Predictions of a model fitted to DFT for possibly hypothetical materials.

Y3PO7 (space group Cmcm) by ML-r2SCAN shifted to the HSE06 gap → birefringence in the long-wavelength limit 0.0194
Rb₂LiAgTe₂ (space group Cmm2, no. 35) by ML-r2SCAN+rVV10 shifted to the HSE06 gap → birefringence in the long-wavelength limit 0.040
NiV4O4(PO4)4 (space group C222) by ML-r2SCAN+U shifted to the HSE06 gap → birefringence in the long-wavelength limit 0.190
NaInPbSe₄ (space group I-4, no. 82) by ML-r2SCAN+rVV10 shifted to the HSE06 gap → birefringence in the long-wavelength limit 0.111
W2NiRuSn2 (space group I-42d) by ML-r2SCAN shifted to the HSE06 gap → birefringence in the long-wavelength limit 0.027
CsSbO₃ (space group P2₁, no. 4) by ML-r2SCAN+rVV10 shifted to the HSE06 gap → birefringence in the long-wavelength limit 0.032
ordered K₂PdSb₀.₅As₀.₅ (space group Amm2, no. 38) by ML-r2SCAN+rVV10 shifted to the HSE06 gap → birefringence in the long-wavelength limit 0.80
BiGaO₃ (space group I4/mcm, no. 140) by ML-r2SCAN shifted to the HSE06 gap → birefringence in the long-wavelength limit 0.042